Properties predicted by machine learning for materials that may not exist:

* Au₂Ga₂MgSn in P-3m1, #164: ML-r2SCAN Drude plasma frequency 7.18 eV
* Ni₂Si₁₄Tb in C2, #5: ML-r2SCAN Drude plasma frequency 2.74 eV
* Sc15Si2Pt7Rh4 in P-6m2: ML-r2SCAN Drude plasma frequency 2.12 eV
* Nb₃O₆Sr in P-3m1, #164: ML-r2SCAN Drude plasma frequency 2.07 eV
* Mn3O5F in P-1: ML-r2SCAN+U Drude plasma frequency 1.64 eV
* Ti3Co4Ga in P4/mmm: ML-r2SCAN Drude plasma frequency 3.31 eV
* NbSeS in P-3m1: ML-r2SCAN+rVV10 Drude plasma frequency 1.80 eV
* MoCo5Pd4 in Cm: ML-r2SCAN Drude plasma frequency 3.57 eV
* BaPd₉Sr₂ in R-3m, #166: ML-r2SCAN unscreened plasma frequency ωp from the r²SCAN functional 2.55 eV
* AlSc₃ in Pm-3m, #221: ML-r2SCAN, from the Fermi surface average plasma frequency 3.04 eV
* DyPt2Si2 in I4/mmm: ML-r2SCAN+rVV10, from the Fermi surface average plasma frequency 5.43 eV
* AgFe₂Mo₃ in Cccm, #66: ML-r2SCAN Drude plasma frequency 3.19 eV
* Ti₅WZn₂ in I4/mmm, #139: ML-r2SCAN Drude plasma frequency 3.02 eV
* CuOSc in P3, #143: ML-r2SCAN Drude plasma frequency 1.87 eV
* AuNi₂Sn₂ in C2/m, #12: ML-r2SCAN Drude plasma frequency 5.18 eV
* CeP₄PaSr₂ in P2/m, #10: ML-r2SCAN+rVV10 Drude plasma frequency 1.03 eV